| compound | space group | system | theory | remark | result |
|---|---|---|---|---|---|
| GaNi6Sb | P4/mmm, #123 | - | ML-r²SCAN | - | plasma energy ħω_p 2.12 eV |
| BeTe(110) with a hexagonal Co(0001) overlayer | - | - | ML-r2SCAN+rVV10 | this method failed a lab check | separation work 1.43 J/m2 |
| amorphous Ti40B23Cu31Co6 | - | - | ML-r²SCAN | a learned potential made the glass; the modulus is about 15% above a fully relaxed glass's | modulus of elasticity in tension 142 GPa |
| Ga2NiGeO6 | C2/c, #15 | - | ML-r2SCAN+U | - | B_0 187 GPa |
| R-3 NaBiO3(0001) on P4/nmm LaCuOS(001) | - | - | ML-r2SCAN+rVV10 with HSE06 band edges | - | valence band offset (NaBiO3 relative to LaCuOS) -2.72 eV |
| (10-12) V4RaO11 surface | P6_322, #182 | from the bulk band edges | ML-HSE06 | - | IP 8.64 eV |
| interface of AlGaSb (Al fraction 0.5625) with AlGaSb (Al fraction 0.375), pseudomorphic on In0.125Al0.875Sb(001) | - | - | ML-HSE06 + spin-orbit coupling | this method failed a lab check | conduction band offset (Al0.375Ga0.625Sb relative to Al0.5625Ga0.4375Sb) -0.15 eV |
| CoAl on diamond(001) | - | - | ML-r2SCAN with HSE06 band edges | this method failed a lab check | Schottky barrier Φ_n 4.28 eV |
| amorphous Si59H41 at 2.253 g/cm³ | - | - | ML-r2SCAN+rVV10 | a learned potential made the glass | modulus of elasticity in tension 93 GPa |
| Ge2TeS3 | P2_1, #4 | - | ML-r2SCAN+rVV10 | - | ΔH_f -0.27 eV atom⁻¹ |
| (111) SnZrHf2N surface | Cmcm, #63 | - | ML-r²SCAN | - | E_surf 1.63 J/m2 |
| YAs on SiGe(110) | - | - | ML-r²SCAN | - | interfacial energy γ 1.02 J/m2 |
| SiS4 | C2/c | (11-1) surface, from the bulk band edges | ML-HSE06 | - | IP 6.42 eV |
| amorphous Ni46Ge35Sc19 oxide | - | - | ML-r2SCAN+rVV10 | a learned potential made the glass | density 4.72 g/cc |
| Na2Li2TiSe4 | I-42m | (001) surface | ML-r2SCAN+rVV10 | - | E_surf 0.37 J/m2 |
| Ga4Se3S3 | C2/m, #12 | - | ML-r2SCAN and r2SCAN+rVV10 | - | electronic contribution to the dielectric constant 6.24 |
| PbI2 monolayer contacted by Ru(11-20) | - | - | ML-r2SCAN+rVV10 with HSE06 band edges | this method failed a lab check | Schottky barrier Φ_n 0.65 eV |
| (20-21) Pt3LaSi2 surface | P6/mmm, #191 | - | ML-r²SCAN | - | electron work function 3.82 eV |
| Sc14TiCu2Ge7S31 | P21/c | - | ML-r2SCANh | - | static dielectric constant 18.6 |
| a-Si0.55Sr0.3La0.15OxNy (N/(N+O) = 0.08) | - | - | ML-r²SCAN | a learned potential made the glass | DC dielectric constant 10.5 |
| (100) HfMgO3 surface | Pnma, #62 | - | ML-r²SCAN | - | IP 6.70 eV |
| SiO2/HfO2 (amorphous, oxide dipole layer with Sc/Sm = 75/25) | - | - | ML-r²SCAN | a learned potential made the glass; this method failed a lab check; the HfO2 is largely crystalline | threshold-voltage change (ΔV_TH) -0.225 V |
| In2MgO4 | Fd-3m, #227 | interstitial Na atom (Na_i) | an ML model of the study of a defect (r2SCAN, against HSE06's band edges) | further charges may be stable | formation energy of the defect with the Fermi level at mid-gap, under growth conditions that favour it -0.21 eV |
| CuP2O10Se3 | P4/m, #83 | single Cu ↔ P site swap, charge: 0 | ML-r²SCAN | - | formation energy of a pair of neighbouring anti-site defects 3.30 eV |